Surrogate-model predictions

With ML-predicted r2SCAN+rVV10, we obtain for LiAlGe(110)/RbSmSe₂(101̄4) a work of separation of 0.67 J/m².
Calculations on TiAlN₂(110) [rock salt (100)]/Co₂FeAl(111) with ML-predicted r2SCAN+rVV10 yield a work of separation of 2.66 J/m².
With ML-predicted r2SCAN+rVV10, we obtain for CaH₂(001)/trigonal La₂O₃(011̄1) a work of separation of 0.89 J/m².
Calculations on CaAg(001)/Si(111) with ML-predicted r2SCAN+rVV10 (remark: this method failed a lab check: work of separation) yield a work of separation of 2.4 J/m².
With ML-predicted r2SCAN+rVV10, we obtain for Si₃Ge(112) [diamond structure (110)]/YNiBi(110) a work of separation of 1.96 J/m².
Calculations on BaB₂Se₆(001)/GaAs(110) with ML-predicted r2SCAN+rVV10 yield a work of separation of 0.27 J/m².
Calculations on P63/mmc Lu(10-10) on Pnma MgB4(100) with ML-predicted r2SCAN+rVV10 (remark: this method failed a lab check: work of separation) yield a work of separation of 2.76 J/m².
Calculations on ZrB₁₂(100)/Hf₅Si₃(101̄0) with ML-predicted r2SCAN+rVV10 yield a work of separation of 4.5 J/m².
Calculations on Fm-3m Ac(111) on P6/mmm ScB2(0001) with ML-predicted r2SCAN+rVV10 yield a work of separation of 3.73 J/m².
Calculations on C2/m NbAs2(20-1) on Fm-3m LaH2(110) with ML-predicted r2SCAN+rVV10 yield a work of separation of 1.92 J/m².
Calculations on Pm-3m ThTe(110) on P31c Si3N4(10-10) with ML-predicted r2SCAN+rVV10 (remark: this method failed a lab check: work of separation) yield a work of separation of 2.42 J/m².
Calculations on MgAg(100)/PtCoO₂(0001) with ML-predicted r2SCAN+rVV10 yield a work of separation of 4.6 J/m².